# Learned estimates of DFT results for known or invented materials (not calculations)

ML-r2SCAN gives ZnO-GeO2-TiO2 glass (27 mol% GeO2 and 9 mol% TiO2, balance ZnO) (remark: a learned potential made the glass) a static dielectric constant of 12.4. ML-r2SCAN gives Si0.87Ba0.13O1.87 glass (remark: a learned potential made the glass) a static dielectric constant of 5.46. ML-r2SCAN gives amorphous Zn46Al34Zr20 oxide (remark: a learned potential made the glass) a static dielectric constant of 13.6. ML-r2SCAN gives Zr0.71Ti0.19Ge0.1O2 glass (remark: a learned potential made the glass) a static dielectric constant of 22.4. ML-r2SCAN predicts that ZnO-B2O3-SiO2 glass (31.8 mol% SiO2 and 17.6 mol% B2O3, balance ZnO) (remark: a learned potential made the glass) has a static dielectric constant of 7.06. ML-r2SCAN predicts that Al0.79Si0.15Y0.06O1.575 glass (remark: a learned potential made the glass) has a static dielectric constant of 8.4. ML-r2SCAN gives SnO2-Ga2O3-In2O3-ZnO glass (16 mol% Ga2O3, 8.6 mol% ZnO and 7.4 mol% In2O3, balance SnO2) (remark: a learned potential made the glass) a static dielectric constant of 14.2. ML-r2SCAN predicts that HfO2-SrO-ZrO2 glass (29 mol% SrO and 14 mol% ZrO2, balance HfO2) (remark: a learned potential made the glass) has a static dielectric constant of 17.1. ML-r2SCAN predicts that Ta2O5-In2O3-ZrO2 glass (37.5 mol% In2O3 and 21.4 mol% ZrO2, balance Ta2O5) (remark: a learned potential made the glass) has a static dielectric constant of 18.6. ML-r2SCAN gives Hf0.83B0.17OxNy glass (N/(N+O) = 0.1) (remark: a learned potential made the glass) a static dielectric constant of 17.7. ML-r2SCAN gives TiO2-B2O3-P2O5 glass (24.1 mol% B2O3 and 2.5 mol% P2O5, balance TiO2) (remark: a learned potential made the glass) a static dielectric constant of 14.5. ML-r2SCAN predicts that amorphous Ca89Sb11 oxide (remark: a learned potential made the glass) has a static dielectric constant of 13.9. ML-r2SCAN predicts that amorphous Sb82Ti10Al8 oxide (remark: a learned potential made the glass) has a static dielectric constant of 15.0. ML-r2SCAN predicts that Sn0.44Ga0.32In0.24O1.72 glass (remark: a learned potential made the glass) has a static dielectric constant of 14.2. ML-r2SCAN predicts that HfO2-SiO2-SrO-ZrO2 glass (14 mol% SiO2, 13 mol% SrO and 7 mol% ZrO2, balance HfO2) (remark: a learned potential made the glass) has a static dielectric constant of 15.6. ML-r2SCAN predicts that amorphous Zn54S16W16Sn14 oxide (remark: a learned potential made the glass) has a static dielectric constant of 11.6.